Surrogate-model predictions

Compound  System  Functional  Charge-conserving binding energy for Fe_Hf(-2) + P_Hf(-1) → Fe_Hf–P_Hf(-3) [eV]
m-HfO2  Fe on Hf's site next to P on Hf's site  ML-predicted HSE06  0.06